# A fitted model's guesses for real and hypothetical materials

compound, theory, remark, result
GaN with an amorphous Lu0.9Ta0.1O1.6 overlayer, ML-r2SCAN with hybrid band edges, a learned potential made the glass; this method failed a lab check, CBO (Lu0.9Ta0.1O1.6 relative to GaN) 1.52 eV
Si with an amorphous Dy0.6Hf0.4O1.46N0.16 overlayer, ML-r2SCAN with hybrid band edges, a learned potential made the glass; this method failed a lab check; 4f levels left out, CBO (Dy0.6Hf0.4O1.46N0.16 relative to Si) 1.55 eV
Ge with an amorphous AlO0.33N0.78 overlayer, ML-r2SCAN with hybrid band edges, a learned potential made the glass; this method failed a lab check, CBO (Al1O0.33N0.78 relative to Ge) 1.81 eV
amorphous Zr0.8Ba0.2O1.8 on 4H-SiC, ML-r2SCAN with hybrid band edges, a learned potential made the glass; this method failed a lab check, CBO (Zr0.8Ba0.2O1.8 relative to 4H-SiC) 0.40 eV